Within ML-r2SCAN+U, orthorhombic MgBi3O7 (No. 40) (at 300 K) is found to have a lattice thermal conductivity κ_pure of isotopically pure material of 1.99 W/(m·K). Sn6Sb4S9O6 (P-3m1) (at 300 K) was studied in ML-r2SCAN, where its lattice thermal conductivity κ_pure of isotopically pure material equals 1.14 W/(m·K). cubic ZrRu2Si (No. 225) (at 300 K) was studied in ML-r2SCAN, where its lattice thermal conductivity κ_pure of isotopically pure material equals 18.7 W/(m·K). monoclinic sodium gallate (NaGaO2) (No. 14) (at 300 K) was studied in ML-r2SCAN+rVV10, where its lattice thermal conductivity κ_pure of isotopically pure material equals 4.9 W/(m·K).